Estimates for ideal, clean interfaces

tetragonal Sn (100)/orthorhombic KAs (010) interface; ML-estimated r2SCAN+rVV10 (remark: this method failed a lab check: work of separation); work of separation per unit area: 0.3 J m⁻²
Pa-3 RuSe2(100) on P63mc InN(11-20); ML-estimated r2SCAN+rVV10; work of separation per unit area: 2.1 J m⁻²
monoclinic HfS3 (001)/ε-ZnO2H2 (001) interface; ML-estimated r2SCAN+rVV10; work of separation per unit area: 0.2 J m⁻²
W(110) on Ni2B(101) (CuAl2 structure); ML-estimated r2SCAN+rVV10 (remark: this method has passed no lab check, and failed one on pairs that react); interface separation energy: 5.1 J m⁻²
tetragonal Sr2ZnN2 (001)/trigonal Er2O2Se (01-11) interface; ML-estimated r2SCAN+rVV10; work of separation per unit area: 0.9 J m⁻²
CuAu (101) in contact with YAlO3 (010); ML-estimated r2SCAN+rVV10 (remark: this method failed a lab check: a work of adhesion's change between two substrates); interface separation energy: 1.6 J m⁻²
hexagonal MnBi (10-10)/bcc Li (110) interface; ML-estimated r2SCAN+rVV10; work of separation per unit area: 1.5 J m⁻²
SiC (111)A (F-43m)/rhombohedral Ba2BiSbO6 (0001) interface; ML-estimated r2SCAN+rVV10; work of separation per unit area: 2.7 J m⁻²
orthorhombic TiGe2 (010)/rhombohedral MgPdF6 (0001) interface; ML-estimated r2SCAN+rVV10 (remark: this method failed a lab check: work of separation); work of separation per unit area: 3.1 J m⁻²
I41/amd Sn(101) on Fd-3m YIr2(111); ML-estimated r2SCAN+rVV10; work of separation per unit area: 3.3 J m⁻²
cubic LaRh2 (111)/ilmenite-type CaSnO3 (0001) interface; ML-estimated r2SCAN+rVV10 (remark: this method failed a lab check: work of separation); work of separation per unit area: 1.9 J m⁻²
Pm-3m TmMg(100) on P4/nmm CaHCl(001); ML-estimated r2SCAN+rVV10 (remark: this method failed a lab check: work of separation); work of separation per unit area: 0.6 J m⁻²
fluorite-type NiSi2 (111)/monoclinic BiVO4 (11-1) interface; ML-estimated r2SCAN+rVV10 (remark: this method failed a lab check: work of separation); work of separation per unit area: 1.1 J m⁻²
P4/mbm Nb3B2(111) on P6/mmm LaCu2(10-11); ML-estimated r2SCAN+rVV10; work of separation per unit area: 3.1 J m⁻²
hcp Os (10-11)/cubic PdCu3 (100) interface; ML-estimated r2SCAN+rVV10; work of separation per unit area: 4.7 J m⁻²
Nb(110) on Li2CO3(001) (zabuyelite structure); ML-estimated r2SCAN+rVV10 (remark: this method failed a lab check: a work of adhesion's change between two substrates); interface separation energy: 0.5 J m⁻²
hexagonal La (0001)/hexagonal BaAg5 (11-21) interface; ML-estimated r2SCAN+rVV10; work of separation per unit area: 1.8 J m⁻²
tetragonal AlGaAs2 (100) [zincblende (110)]/cubic BaZrO3 (100) interface; ML-estimated r2SCAN+rVV10; work of separation per unit area: 1.1 J m⁻²
monoclinic ZnWO4 (010)/trigonal SiO2 (10-11) interface; ML-estimated r2SCAN+rVV10; work of separation per unit area: 1.6 J m⁻²
Na (110) in contact with BiOCl (001); ML-estimated r2SCAN+rVV10 (remark: this method failed a lab check: a work of adhesion's change between two substrates); interface separation energy: 0.6 J m⁻²
P-3m1 CaMg2As2(10-11) on Immm CsS(010); ML-estimated r2SCAN+rVV10; work of separation per unit area: 0.4 J m⁻²
hexagonal LaGa2 (10-12)/fcc Ag (111) interface; ML-estimated r2SCAN+rVV10; work of separation per unit area: 1.7 J m⁻²
rhombohedral Ba3Nb2O8 (0001)/cubic Rb2Te (111) interface; ML-estimated r2SCAN+rVV10; work of separation per unit area: 0.7 J m⁻²
P63/mmc Na3P(0001) on Fm-3m YN(100); ML-estimated r2SCAN+rVV10; work of separation per unit area: 0.5 J m⁻²
hexagonal NbB2 (0001)/hexagonal SrCuAs (0001) interface; ML-estimated r2SCAN+rVV10 (remark: this method failed a lab check: work of separation); work of separation per unit area: 1.4 J m⁻²
AlB2-type YSi2 (10-11)/fcc Pt (111) interface; ML-estimated r2SCAN+rVV10; work of separation per unit area: 3.8 J m⁻²
NaCl-type ThGe (100)/hexagonal Ru (0001) interface; ML-estimated r2SCAN+rVV10; work of separation per unit area: 3.4 J m⁻²
cubic DyH2 (111)/hexagonal K3Bi (0001) interface; ML-estimated r2SCAN+rVV10 (remark: this method failed a lab check: work of separation); work of separation per unit area: 0.5 J m⁻²
D022 NbGa3 (101)/cubic BeS (110) interface; ML-estimated r2SCAN+rVV10 (remark: this method failed a lab check: work of separation); work of separation per unit area: 1.1 J m⁻²
orthorhombic Y3Ge5 (001)/orthorhombic YGe (010) interface; ML-estimated r2SCAN+rVV10; work of separation per unit area: 1.8 J m⁻²
cubic ScPt3 (111)/tetragonal ZnF2 (101) interface; ML-estimated r2SCAN+rVV10 (remark: this method failed a lab check: work of separation); work of separation per unit area: 1.4 J m⁻²
tetragonal Sn (110)/orthorhombic SrCaGe (001) interface; ML-estimated r2SCAN+rVV10 (remark: this method failed a lab check: work of separation); work of separation per unit area: 1.5 J m⁻²